# ML estimates for real and hypothetical materials

Q: What does ML-r²SCAN give for NaBaGaTeO6 (I-4)?
A: The optical dielectric constant calculated with r2SCAN is 3.89.